Surrogate-model predictions

monoclinic hafnium oxide, Cd-on-Hf substitution next to an O vacancy defect by ML-HSE06 (remark: shallow levels aren't counted) → (0/+2) transition level above the valence band 0.7 eV